Ag3 Ba4 Na1 Si2 Te9 (Pbam, #55) by ML-r2SCAN+rVV10 => effective mass of electrons 0.48 m_0
ScAuSn(100)/MgGeP₂(110) by ML-r2SCAN+rVV10 (remark: this method failed a lab check) => work of separation 1.38 J/m^2